Q: What does ML-r2SCAN+rVV10 give for the (100) surface of Mg3Ca3Te2O12 in P1?
A: The E_surf is 1.63 J/m².

Q: What does ML-r2SCAN meta-GGA give for a Cd3Ta gate electrode on SiO2 (remark: a learned potential made the glass; this method failed a lab check)?
A: The effective work function is 3.79 eV.

Task: estimate the ML-HSE06 hybrid DFT result for AgLaBaSeS2 in Cmcm.
Answer: estimated bandgap energy 2.56 eV

Task: estimate the ML-RPBE result for the (151) surface of Ti2ZrN in Cmmm.
Answer: adsorption energy of CO calculated with the RPBE functional -3.14 eV

Q: What does ML-r2SCAN+rVV10 give for Cmcm TiSi2(001) on P41212 TeO2(101) (remark: this method failed a lab check)?
A: The work of separation (WoS) is 1.78 J/m².

Task: estimate the ML-r2SCAN meta-GGA result for glassy SiO2–Sc2O3–Y2O3–Al2O3 (64.9 mol% SiO2, 25.7 mol% Sc2O3, 6.1 mol% Y2O3, 3.4 mol% Al2O3) (remark: a learned potential made the glass).
Answer: estimated electronic gap counting tail states 4.37 eV

Task: estimate the ML-HSE06 hybrid DFT result for TaOBr3 in P2_1/m.
Answer: estimated bandgap energy 3.37 eV

Task: estimate the ML-r2SCAN+rVV10 result for Cd3ZnCsSb3 in R3.
Answer: estimated bandgap energy 0.22 eV